Values estimated by a neural network

Im-3m Na(110) on F-43m NdPdBi(110) | ML-r²SCAN+rVV10 with HSE06 band edges (remark: this method failed a lab check; 4f levels left out) | electron injection barrier 0.26 eV